# Output of a DFT surrogate for possibly hypothetical materials (not first-principles results)

compound, symmetry, system, theory, remark, result
magnesium tungsten hydride Mg₃W₂H₁₈, No. 147, -, ML-DFT-HSE06, -, electronic part of the relative permittivity (ε_el) 3.47
NaLaI4, P2/m, -, ML-r2SCAN+rVV10, -, estimated band gap E_g 2.73 eV
CuTe₂Br in bilayer form, -, -, ML-r2SCAN+rVV10, this method failed a lab check, W_sep 0.314 J/m2
Sr-Ca-La-Nd compound Sr₅Ca₁₂La₂Nd₅, No. 44, -, ML-DFT-r2SCAN, -, enthalpy of formation 0.06 eV per atom
Y2HfTa3CoPdC5, P4/mmm, -, ML-DFT-r2SCAN, -, ω_p 2.87 eV
vanadium oxide V₂O, No. 129, -, ML-DFT-r2SCAN, -, enthalpy of formation -1.47 eV per atom
Ti11Be6B6PtO39, Cc, -, ML-DFT-r2SCAN, -, hole effective mass 9.5 m_e
Hg₃SiO₅, No. 216, F on the O site (F_O), ML-DFT-HSE06, further charges may be stable, (+1/0) CTL above the VBM 1.34 eV
As(0001)/1L-BiOBr junction, -, -, ML-r2SCAN+rVV10, -, unrelaxed W_sep 0.24 J/m2
BaHfF6, R-3, -, ML-DFT-r2SCAN, -, hole effective mass 9.6 m_e
La2BiO2, Cmme, -, ML-DFT-r2SCAN, -, estimated band gap E_g 0.00 eV
AlLi₃GeO₅, No. 31, -, ML-DFT-HSE06, -, electronic part of the relative permittivity (ε_el) 2.70
radium zinc niobium oxide Ra₃ZnNb₂O₉, No. 164, -, ML-DFT-r2SCAN, -, total (electronic + ionic) dielectric constant 49.5
gold platinum silicide AuPtSi₃, No. 107, -, ML-DFT-r2SCAN, -, modulus of rigidity (G) 40.3 GPa
a-Te₆₆Ge₂₇In₇, -, -, ML-r2SCAN with HSE06's shift, a learned potential made the glass; this method failed a lab check, estimated Tauc optical gap 0.53 eV
RbBi₃Ga₃NO₂F₂₀, No. 6, -, ML-DFT-r2SCAN, -, modulus of rigidity (G) 21.8 GPa
lead actinium iodide PbAc₂I₂, No. 166, -, ML-r2SCAN+rVV10, -, m_e* 0.41 m_e
lanthanum iridium carbide La₃IrC₄, No. 12, -, ML-r2SCAN+rVV10, -, enthalpy of formation -0.42 eV per atom
WTe₂(001) (Pmn2₁) contact to ZrO₂(111) (Fm-3m), -, -, ML-r2SCAN+rVV10 with HSE06 band edges, this method failed a lab check, Schottky barrier Φ_n 1.94 eV
Sb₄TeS₂, No. 166, -, ML-r2SCAN+rVV10, -, bulk modulus 35.9 GPa
a-Te₆₉Ge₂₄Se₇, -, -, an ML model of a learned potential, -, density (d) 5.22 g/cm^3
amorphous SiO2/HfO2 with an oxide layer of 75% Mo and 25% Ge, -, -, ML-DFT-r2SCAN, a learned potential made the glass; this method failed a lab check; the HfO2 is largely crystalline, ΔV_T -0.200 V
CsLa6CrO14, P4/n, (100) surface, ML-RPBE, -, ΔE_H (RPBE) -1.60 eV
amorphous Al61Si21Hf10Zr8 oxide, -, -, ML-r2SCAN+rVV10, a learned potential made the glass, elastic modulus 130 GPa